# Learned estimates of DFT results for real and hypothetical materials

[ML-RPBE] HgIn₂K₂ (space group R3̄m, #166), (0001) surface plane: adsorption energy of H by RPBE = 0.34 eV
[ML-HSE06] BaGa4O7 (space group Pmn21): electronic permittivity = 3.08
[ML-r2SCAN+rVV10] amorphous Ti₀.₆₂Ta₀.₂Si₀.₁₈O₂.₁ (remark: a learned potential made the glass): density = 4.50 g/cm³
[ML-r2SCAN] Pt₇RbSn₁₂Zr₁₂ (space group Cmmm, #65): shear modulus = 37.3 GPa
[ML-r2SCAN+rVV10] BiCeNa₂S₄ (space group P1̄, #2): mean lattice thermal conductivity with one isotope of each element at 300 K by the Boltzmann equation in r2SCAN = 1.73 W/(m K)
[ML-r2SCAN] AgCoO2 (space group R-3m) (remark: without LO-TO splitting): highest zone-center phonon frequency = 669 cm⁻¹
[ML-HSE06 on a learned potential's paths] CoO₂Sr (space group Pca2₁, #29), Co vacancy migration, ion charge: 2, path: the easiest: migration barrier = 1.25 eV
[ML-r2SCAN+rVV10] amorphous As₃₉Ge₃₃S₂₈ (remark: a learned potential made the glass): density = 4.20 g/cm³
[ML-r2SCAN] CCe₂HfTi₂ (space group P2/c, #13): shear modulus = 36.8 GPa
[ML-PBEsol with spin–orbit coupling] TeY (space group Cmcm, #63): resistivity at 300 K = 65 μΩ cm
[ML-r2SCAN] film of IrSn₂ on ZnS(110): interface energy = 1.12 J/m²
[ML-r2SCAN] amorphous Fe₆₃Nb₉P₁₆Te₁₂ (remark: a learned potential made the glass; the modulus is about 15% above a fully relaxed glass's): Young's modulus = 104 GPa